Sr₅In₅Ni₆Ir₃Pt₃ (space group Ibam, No. 72) by ML-r²SCAN => ρ × λ (best axis) 20.9 ×10⁻¹⁶ Ω m²
Be5As3H (space group P63/mcm) by ML-r²SCAN => m* of holes parallel to the (001) plane 0.40 m_0
SrLa2GeC (space group P4/mmm) by ML-r²SCAN => C_abs/V of a small sphere in water (400–700 nm) 15.5 μm²/μm³
weberite calcium pyroantimonate by ML-r2SCAN+rVV10 => elastic modulus 241 GPa